Task: estimate the ML-r2SCAN with hybrid band edges result for 4H-SiC with an a-Nd0.7P0.3O1.8 overlayer (remark: a learned potential made the glass; this method failed a lab check; 4f levels left out).
Answer: conduction band offset (Nd0.7P0.3O1.8 relative to 4H-SiC) 1.48 eV

Q: What does ML-r2SCAN with hybrid band edges give for 4H-SiC with an a-Si0.7Ga0.3O1.35N0.34 overlayer (remark: a learned potential made the glass; this method failed a lab check)?
A: The conduction band offset (Si0.7Ga0.3O1.35N0.34 relative to 4H-SiC) is 1.31 eV.

Q: What does ML-r2SCAN with hybrid band edges give for GaAs with an a-Zn0.6Ti0.4O1.4 overlayer (remark: a learned potential made the glass; this method failed a lab check)?
A: The conduction band offset (Zn0.6Ti0.4O1.4 relative to GaAs) is 1.04 eV.

Q: What does ML-r2SCAN with hybrid band edges give for 4H-SiC with an a-Zr0.7Al0.3O1.13P0.48 overlayer (remark: a learned potential made the glass; this method failed a lab check)?
A: The conduction band offset (Zr0.7Al0.3O1.13P0.48 relative to 4H-SiC) is -0.05 eV.

Q: What does ML-r2SCAN with hybrid band edges give for GaN with an a-Ga0.8Al0.2O1.5 overlayer (remark: a learned potential made the glass; this method failed a lab check)?
A: The conduction band offset (Ga0.8Al0.2O1.5 relative to GaN) is 0.71 eV.

Task: estimate the ML-r2SCAN with hybrid band edges result for Si with an a-Si0.6Zn0.4O1.6 overlayer (remark: a learned potential made the glass; this method failed a lab check).
Answer: conduction band offset (Si0.6Zn0.4O1.6 relative to Si) 1.30 eV

Task: estimate the ML-r2SCAN with hybrid band edges result for single-layer MoSe2 with an a-B0.6Ta0.4S1.9 overlayer (remark: a learned potential made the glass; this method failed a lab check).
Answer: conduction band offset (B0.6Ta0.4S1.9 relative to MoSe2) 0.81 eV

Q: What does ML-r2SCAN with hybrid band edges give for single-layer MoS2 with an a-Si0.6Hf0.4O2 overlayer (remark: a learned potential made the glass; this method failed a lab check)?
A: The conduction band offset (Si0.6Hf0.4O2 relative to MoS2) is 2.66 eV.

Q: What does ML-r2SCAN with hybrid band edges give for single-layer MoS2 with an a-Ge0.8Hf0.2O2 overlayer (remark: a learned potential made the glass; this method failed a lab check)?
A: The conduction band offset (Ge0.8Hf0.2O2 relative to MoS2) is 1.01 eV.

Q: What does ML-r2SCAN with hybrid band edges give for amorphous GaBO3 on GaAs (remark: a learned potential made the glass; this method failed a lab check)?
A: The conduction band offset (GaBO3 relative to GaAs) is 1.39 eV.

Q: What does ML-r2SCAN with hybrid band edges give for 3C-SiC with an a-B2Sr2O5 overlayer (remark: a learned potential made the glass; this method failed a lab check)?
A: The conduction band offset (B2Sr2O5 relative to 3C-SiC) is 3.04 eV.

Q: What does ML-r2SCAN with hybrid band edges give for amorphous BaSnO2 on monolayer MoS2 (remark: a learned potential made the glass; this method failed a lab check)?
A: The conduction band offset (BaSnO2 relative to MoS2) is 2.05 eV.